{"formula": "Al2Ge3N4", "sg": "#36", "case": "V_Ge, in the growth that favours it most", "xc": "ML-r2SCAN with HSE06 band edges", "remark": "further charges may be stable", "formation energy with Fermi level in mid gap [eV]": 2.80}
{"formula": "tetraarsenic tetrasulfide (As4S4)", "sg": "#14", "case": "N_As", "xc": "an ML model of the study of a defect (r2SCAN+rVV10, against HSE06's band edges)", "remark": "further charges may be stable", "defect's formation energy in mid-gap, under the growth that favours it [eV]": 2.06}
{"formula": "Ag2CdSiSe4", "sg": "#31", "case": "Eu_Cd, in the growth that favours it most", "xc": "ML-r2SCAN with HSE06 band edges", "remark": "further charges may be stable", "formation energy with Fermi level in mid gap [eV]": 0.70}
{"formula": "scandium oxide (Sc2O3)", "sg": "#206", "case": "Cl_O, in the growth that favours it most", "xc": "ML-r2SCAN with HSE06 band edges", "remark": "further charges may be stable", "formation energy with Fermi level in mid gap [eV]": 0.38}
{"formula": "BiAsS3", "sg": "Pnma", "case": "Te on S's site, in the growth that favours it most", "xc": "ML-r2SCAN+rVV10 with HSE06 band edges", "remark": "further charges may be stable", "formation energy with Fermi level in mid gap [eV]": 0.29}
{"formula": "Er2SiO5", "sg": "P21/c", "case": "Er on O's site, in the growth that favours it most", "xc": "ML-r2SCAN with HSE06 band edges", "remark": "further charges may be stable", "formation energy with Fermi level in mid gap [eV]": 3.63}
{"formula": "copper cadmium germanium selenide (Cu2CdGeSe4)", "sg": "#121", "case": "H_i, in the growth that favours it most", "xc": "ML-r2SCAN with HSE06 band edges", "remark": "further charges may be stable", "formation energy with Fermi level in mid gap [eV]": 1.53}
{"formula": "K5La4Ti4O16F", "sg": "I-4", "case": "Cr on Ti's site, in the growth that favours it most", "xc": "ML-r2SCAN with HSE06 band edges", "remark": "further charges may be stable", "formation energy with Fermi level in mid gap [eV]": 0.02}